# Approximate values from a learned model for possibly hypothetical materials (not first-principles results)

ML-r2SCAN+rVV10 predicts that Cd3PCl2Br (Pm) has an average electron effective mass of 0.249 m0.
ML-r2SCAN+rVV10, without spin-orbit coupling, over all directions predicts that Al6Sn3Se8S4 (P-3m1) has an average electron effective mass of 0.55 m0.
ML-r²SCAN predicts that CsY2CuS4 (C2/c) has an average electron effective mass of 0.61 m0.
ML-r2SCAN+rVV10 gives C18H12N6O4Zn (C2) an average electron effective mass of 8.0 m0.